Surrogate-model predictions

Q: What does ML-estimated r2SCAN+rVV10 give for I41/amd Sn(101) on Pm-3m HoTl(111)?
A: The work per unit area to separate the interface into two free surfaces is 1.9 J/m2.

Task: estimate the ML-estimated r2SCAN+rVV10 result for HfO₂ (110) [Fm3̄m]/CaSb₂O₆ (101̄2) [P3̄1m].
Answer: work per unit area to separate the interface into two free surfaces 1.8 J/m2

Task: estimate the ML-estimated r2SCAN+rVV10 result for CuAu (001) [P4/mmm]/IrSi (011) [Pnma].
Answer: work per unit area to separate the interface into two free surfaces 3.3 J/m2

Task: estimate the ML-estimated r2SCAN+rVV10 result for the Co (0001)/PtCoO₂ (112̄0) (delafossite structure) interface (remark: this method has passed no lab check, and failed one on pairs that react).
Answer: reversible work per unit area to separate the interface into two free surfaces 3.1 J/m2

Q: What does ML-estimated r2SCAN+rVV10 give for TaB₂ (101̄1) [P6/mmm]/CoGa₃ (100) [P4₂/mnm]?
A: The work per unit area to separate the interface into two free surfaces is 2.8 J/m2.

Task: estimate the ML-estimated r2SCAN+rVV10 result for TaB₂ (0001) [P6/mmm]/NiMnSb (100) [F4̄3m].
Answer: work per unit area to separate the interface into two free surfaces 4 J/m2

Q: What does ML-estimated r2SCAN+rVV10 give for Nb₆C₅ (111̄) [C2/m]/HfTe₃ (001) [P2₁/m]?
A: The work per unit area to separate the interface into two free surfaces is 1.8 J/m2.

Task: estimate the ML-estimated r2SCAN+rVV10 result for Co₂FeGa (100) [Fm3̄m]/NdCd (110) [Pm3̄m].
Answer: work per unit area to separate the interface into two free surfaces 3 J/m2